Learned estimates of DFT results for possibly hypothetical materials (not calculations).

Within ML-r²SCAN, Sr8Cr3N8 (C2/m) is found to have an estimated band gap of 0.0 eV.

Within ML-r2SCAN+rVV10, RbNaB2Cl8 (R-3m, rhombohedral) is found to have an estimated band gap of 6.3 eV.

sodium yttrium sulfate (NaY(SO4)2) (P-3, trigonal) was studied in ML-r²SCAN, where its estimated band gap equals 6.3 eV.

Ga6Fe3Co3SiAu5 (Fm-3m) was studied in ML-r²SCAN, where its estimated band gap equals 0.0 eV.